Hg<sub>7</sub>MgNa<sub>16</sub>S<sub>32</sub>Si<sub>8</sub> (P4bm, tetragonal) by ML-HSE06 => predicted electronic band gap 3.0 eV